These calculated values have been blurred a little, so none is exact.

We report the approximate PBE0 (0/1-) thermodynamic transition level above the valence band edge for Nb<sub>Hf</sub>–Si<sub>Hf</sub> in m-HfO<sub>2</sub> as about 4.44 eV.
As for Ga on Sn's site next to Ta on Sn's site in rutile SnO2 (P42/mnm), the (1+/0) thermodynamic transition level above the valence band edge with approximate hybrid DFT (HSE06) comes out at 0.78 eV.
For reference, the approximate DFT (r2SCAN) (2-/3-) thermodynamic transition level above the valence band edge for La on Hf's site next to a vacancy of O in HfSiO4 (I41/amd) is about 6.66 eV.
The short answer is that the approximate PBE0 (4+/3+) thermodynamic transition level above the valence band edge for C<sub>O</sub>–Nb<sub>Hf</sub> in monoclinic HfO<sub>2</sub> (P2<sub>1</sub>/c, #14) is about 2.59 eV.
Evaluating the (0/1-) thermodynamic transition level above the valence band edge for Ca<sub>Al</sub>–Y<sub>Al</sub> in sapphire (Al<sub>2</sub>O<sub>3</sub>) with approximate PBE0 gives about 1.2 eV.
